Rough figures, taken from calculations and perturbed at random.

For the conduction band offset of BaZnOS with respect to RuAl$_{2}$ of Cmcm BaZnOS(010) on Fddd RuAl2(001), approximate r²SCAN+rVV10 with HSE06 band edges yields about -0.8 eV.
For the Ba$_{4}$Ta$_{2}$O$_{9}$(0001) [P6$_{3}$/m]/copper selenophosphate (110) [Pmn2$_{1}$] interface, we find the approximate r²SCAN+rVV10 with HSE06 band edges conduction band offset of Ba$_{4}$Ta$_{2}$O$_{9}$ with respect to Cu$_{3}$PSe$_{4}$ to be about 2.8 eV.
Approximate r²SCAN+rVV10 with HSE06 band edges | the BaMg$_{2}$As$_{2}$(0001) [P-3m1]/Sr$_{2}$ZnN$_{2}$(001) [I4/mmm] interface | conduction band offset of BaMg$_{2}$As$_{2}$ with respect to Sr$_{2}$ZnN$_{2}$ | about 0.5 eV
The approximate r²SCAN+rVV10 with HSE06 band edges functional places the conduction band offset of BAs with respect to SiGe for the boron arsenide (110) [F-43m]/SiGe(110) [F-43m] interface at 0.67 eV.
Next is the arsenic telluride (001) [C2/m]/SnSb$_{2}$Te$_{4}$(0001) [R-3m] interface, where approximate r²SCAN+rVV10 with HSE06 band edges puts the conduction band offset of As$_{2}$Te$_{3}$ with respect to SnSb$_{2}$Te$_{4}$ at 0.40 eV.
